Estimates, from a fitted model

For each compound: ML-estimated band gap [electronvolts]; ML-estimated heat conductivity [W/m·K]; ML-estimated compression modulus [GPa]
Rb2Cd3Ge2S8, 2.94 0.9 25.9
ordered InSn0.5Ge1.5O5, 3.73 2.4 105
Be0.97Cu0.03F2, 5.97 6.6 23.3
ZnSe0.99S0.01, 2.67 11 64
RbPd2Cl5 (space group I4/mcm), 1.94 1.3 15.5
GdRhO3, 1.74 4.8 191
TlH4NBr4, 3.08 0.46 11.1
TaCdS3, 0.92 1.1 48.0